Estimated by a model fitted to DFT

Lanthanum substituting for hafnium next to interstitial iron in monoclinic HfO2 was studied in surrogate HSE06, where its binding energy of the pair in charge state -2 equals 0.19 eV.
The -2 state of substitutional Sn on the C sublattice diffusing with a C vacancy in SiC (space group F-43m) (3C) was studied in ML-predicted HSE06, where its activation energy for migration equals 5.06 eV.
A complex of F at an interstitial site and a vacancy left by a missing Si atom at nearest-neighbour separation in α-quartz SiO2 (space group P3221) was studied in ML-estimated HSE06, where its binding energy (positive if they attract) (v_Si(0) + F_i(-1) → v_Si–F_i(-1)) equals 1.7 eV.
Within estimated HSE06, the first-neighbour pair formed by an extra K atom between lattice sites and the F interstitial in beta-Ga2O3 (space group C2/m) (remark: shallow levels aren't counted) is found to have a +1/0 level below the conduction band minimum of 3.28 eV.
Within ML-predicted HSE06, Ag on Ge's site next to interstitial Ni in rutile GeO2 is found to have a binding energy in the neutral charge state of 4.95 eV.
Within estimated r2SCAN, O-site Te with an adjacent O vacancy with charge 0 in wurtzite ZnO is found to have a migration enthalpy of 2.78 eV.
Within surrogate HSE06, Re substituting for Al beside Na on the La site in rhombohedral LaAlO3 is found to have a charge-conserving binding energy for Na_La(-2) + Re_Al(+1) → Na_La–Re_Al(-1) of 0.52 eV.
Within ML-HSE06, a complex of the Co_i defect and P occupying one Si site at nearest-neighbour separation in silicon (remark: shallow levels aren't counted) is found to have a CBM-referenced depth of ε(+1/0) of 0.29 eV.
Within ML-HSE06, a complex of Sn on the Mo sublattice and the Ti-on-Mo substitution at nearest-neighbour separation in bulk 2H-MoS2 (remark: shallow levels aren't counted) is found to have a thermodynamic -1/-2 level above the valence band of 0.48 eV.
A single Ga atom replacing O with the Na_i defect as its nearest neighbour in hexagonal La2O3 was studied in ML-HSE06, where its binding energy (positive if they attract) (Ga_O(+5) + Na_i(+1) → Ga_O–Na_i(+6)) equals -0.32 eV.
Sn_Ge bound to a nearest-neighbour Ge vacancy with charge +1 in Ge (space group Fd-3m) (diamond-cubic) was studied in estimated r2SCAN, where its rate-limiting migration barrier equals 1.13 eV.
Within surrogate HSE06, Mg on Ga's site next to interstitial Ni in wurtzite GaN (remark: shallow levels aren't counted) is found to have a transition level below conduction band (0/-1) of 0.74 eV.